crystal & symmetry & case & theory & r2SCAN-BTE orientationally averaged lattice thermal conductivity at 300 K in the isotopically pure limit [W/m-K] \\
\hline
Zn15Hg5Se4S16 & I-4 & temperature: 300 & ML-r2SCAN+rVV10 & 2.05 \\